# ML estimates for possibly hypothetical materials (not calculations)

compound & space group & system & theory & surface energy [J/m²] \\
\hline
Co$_3$SnO & #221 & (310) slab & ML-DFT-r2SCAN & 1.10 \\
SrPdZnSb2 & P4/nmm & (001) surface & ML-DFT-r2SCAN & 0.62 \\
V2CrS9F3 & R-3 & (10-11) surface & ML-r2SCAN+rVV10 & 0.38 \\
Zn$_3$TeRu$_3$Rh & #42 & (110) slab & ML-DFT-r2SCAN & 1.50 \\
PdAgPbAuS4 & I-4 & (001) surface & ML-r2SCAN+rVV10 & 0.49 \\
RaGa$_2$SiSe$_6$ & #1 & (001) slab & ML-r2SCAN+rVV10 & 0.54 \\
Mg3Al7O13Br & F-43c & (110) surface & ML-DFT-r2SCAN & 1.68 \\
PbPtSe$_2$ & #6 & (001) slab & ML-r2SCAN+rVV10 & 0.41 \\
La$_2$ScAcO$_6$ & #14 & (010) slab & ML-DFT-r2SCAN & 0.97 \\
Li$_5$V$_2$N$_5$ & #12 & (20$\bar{1}$) slab & ML-DFT-r2SCAN & 0.76 \\
MgGaP & #42 & (010) slab & ML-r2SCAN+rVV10 & 0.78 \\
TaV$_3$MoPt & #139 & (105) slab & ML-DFT-r2SCAN & 2.94 \\
Zr$_3$GaTeSe$_3$ & #160 & (11$\bar{2}$0) slab & ML-DFT-r2SCAN & 0.64 \\
Er$_5$NiPb$_3$ & #193 & (0001) slab & ML-DFT-r2SCAN & 1.04 \\
K$_2$MoO$_4$ & #12 & (100) slab & ML-DFT-r2SCAN & 0.28 \\
Ca8Al9Fe3Ag27Pt9 & Fddd & (011) surface & ML-DFT-r2SCAN & 1.09 \\
SrAlSi5O2N7 & P1 & (10-1) surface & ML-r2SCAN+rVV10 & 2.15 \\
RbAgZrTe3 & Cmcm & (131) surface & ML-r2SCAN+rVV10 & 0.41 \\
MgHf$_2$N$_3$ & #62 & (140) slab & ML-DFT-r2SCAN & 1.58 \\
C$_9$H$_{13}$N$_3$O$_3$ & #2 & (100) slab & ML-r2SCAN+rVV10 & 0.14 \\
CaSi & #63 & (010) slab & ML-r2SCAN+rVV10 & 0.65 \\
SnIrSb & #216 & (110) slab & ML-DFT-r2SCAN & 0.76 \\
Sn5GeBiAs3 & Cm & (010) surface & ML-DFT-r2SCAN & 0.52 \\
Ag$_2$ZnSiSe$_4$ & #31 & (120) slab & ML-r2SCAN+rVV10 & 0.34 \\